Values estimated by a neural network for possibly hypothetical materials (not first-principles results).

crystal, space group, method, remark, highest optical phonon frequency at Γ [cm^-1]
cubic perovskite RbUO3, -, ML-r2SCAN+U, without LO-TO splitting, 392
ferric antimonate, #113, ML-r2SCAN+U, without LO-TO splitting, 779